Properties predicted by machine learning for materials that may not exist:

Q: What does ML-HSE06 + SOC give for the Hg<sub>0.625</sub>Cd<sub>0.375</sub>Se<sub>0.125</sub>Te<sub>0.875</sub>–InGaSb (68.75% In) heterointerface, (001) orientation, at the in-plane lattice constant of In<sub>0.8125</sub>Ga<sub>0.1875</sub>Sb (remark: this method failed a lab check)?
A: The hole barrier from the first layer into the second is -0.33 eV.

Q: What does ML-HSE06 + SOC give for the AlGaAs (18.75% Al)–Ge heterointerface, (001) orientation, at the in-plane lattice constant of In<sub>0.3125</sub>Al<sub>0.6875</sub>P (remark: this method failed a lab check)?
A: The hole barrier from the first layer into the second is -0.74 eV.

Q: What does ML-HSE06 + SOC give for GaAs/MgSe0.875Te0.125 on InP(001) (remark: this method failed a lab check)?
A: The hole barrier from the first layer into the second is 1.48 eV.

Task: estimate the ML-HSE06 + SOC result for MgSe/Al0.75Ga0.25As0.0625Sb0.9375 on GaSb(001) (remark: this method failed a lab check).
Answer: hole barrier from the first layer into the second -2.11 eV

Task: estimate the ML-HSE06 + SOC result for In0.625Al0.3125Ga0.0625As0.75P0.25/Zn0.375Cd0.625S0.3125Se0.6875 on GaAs(001) (remark: this method failed a lab check).
Answer: hole barrier from the first layer into the second 0.82 eV

Task: estimate the ML-HSE06 + SOC result for the In<sub>0.125</sub>Ga<sub>0.875</sub>As<sub>0.1875</sub>Sb<sub>0.8125</sub>–In<sub>0.375</sub>Ga<sub>0.625</sub>As<sub>0.3125</sub>Sb<sub>0.6875</sub> heterointerface, (001) orientation, at the in-plane lattice constant of AlAs<sub>0.9375</sub>P<sub>0.0625</sub> (remark: this method failed a lab check).
Answer: hole barrier from the first layer into the second 0.03 eV

Task: estimate the ML-HSE06 + SOC result for the GaAsSb (93.75% Sb)–ZnSTe (81.25% Te) heterointerface, (110) orientation, at the in-plane lattice constant of Ge (remark: this method failed a lab check).
Answer: hole barrier from the first layer into the second 1.03 eV

Task: estimate the ML-HSE06 + SOC result for the InAlP (50% In)–In<sub>0.1875</sub>Al<sub>0.375</sub>Ga<sub>0.4375</sub>As heterointerface, (001) orientation, at the in-plane lattice constant of GaAs (remark: this method failed a lab check).
Answer: hole barrier from the first layer into the second -0.65 eV

Q: What does ML-HSE06 + SOC give for the InAs–Al<sub>0.75</sub>Ga<sub>0.25</sub>As<sub>0.25</sub>Sb<sub>0.75</sub> heterointerface, (001) orientation, at the in-plane lattice constant of AlAs<sub>0.375</sub>Sb<sub>0.625</sub> (remark: this method failed a lab check)?
A: The hole barrier from the first layer into the second is -0.17 eV.

Task: estimate the ML-HSE06 + SOC result for the Al<sub>0.9375</sub>Ga<sub>0.0625</sub>As<sub>0.375</sub>Sb<sub>0.625</sub>–Al<sub>0.9375</sub>Ga<sub>0.0625</sub>As<sub>0.3125</sub>Sb<sub>0.6875</sub> heterointerface, (001) orientation, at the in-plane lattice constant of InP (remark: this method failed a lab check).
Answer: hole barrier from the first layer into the second -0.07 eV

Q: What does ML-HSE06 + SOC give for the InAlAs (50% In)–InAlP (68.75% In) heterointerface, (001) orientation, at the in-plane lattice constant of GaAs (remark: this method failed a lab check)?
A: The hole barrier from the first layer into the second is 0.46 eV.

Task: estimate the ML-HSE06 + SOC result for InP/In0.875Al0.125As0.6875P0.3125 on In0.25Ga0.75As(001) (remark: this method failed a lab check).
Answer: hole barrier from the first layer into the second -0.35 eV

Task: estimate the ML-HSE06 + SOC result for the AlAsSb (68.75% Sb)–InAsP (56.25% P) heterointerface, (001) orientation, at the in-plane lattice constant of GaAs (remark: this method failed a lab check).
Answer: hole barrier from the first layer into the second 0.45 eV

Q: What does ML-HSE06 + SOC give for the AlGaAs (43.75% Al)–AlGaAs (68.75% Al) heterointerface, (001) orientation, at the in-plane lattice constant of Si<sub>0.125</sub>Ge<sub>0.875</sub> (remark: this method failed a lab check)?
A: The hole barrier from the first layer into the second is 0.15 eV.

Q: What does ML-HSE06 + SOC give for CdSe0.1875Te0.8125/Cd0.8125Mg0.1875Te on GaSb(001) (remark: this method failed a lab check)?
A: The hole barrier from the first layer into the second is 0.01 eV.

Task: estimate the ML-HSE06 + SOC result for the AlGaP (75% Al)–GaAsP (25% P) heterointerface, (001) orientation, at the in-plane lattice constant of GaAs (remark: this method failed a lab check).
Answer: hole barrier from the first layer into the second -0.68 eV